Machine-learning estimates, not calculations

Formula  Symmetry  Case  Method  Remark  Result
monoclinic HfO2  No. 14  Fe_Hf-Y_Hf pair  estimated HSE06 hybrid DFT  shallow levels aren't counted  (+/0) donor level above the valence band 0.49 eV
diamond-cubic Ge  Fd-3m  Fe on Ge's site next to N on Ge's site  estimated HSE06 hybrid DFT  shallow levels aren't counted  (0/-) acceptor level above the valence band 0.31 eV
alpha-Al2O3  No. 167  Ag_Al-Ga_Al pair  ML-estimated HSE06 hybrid DFT  shallow levels aren't counted  (0/-) acceptor level above the valence band 1.31 eV
4H-SiC  -  Ge_C-Ti_Si pair  ML-predicted HSE06 hybrid DFT  shallow levels aren't counted  (0/-) acceptor level above the valence band 3.03 eV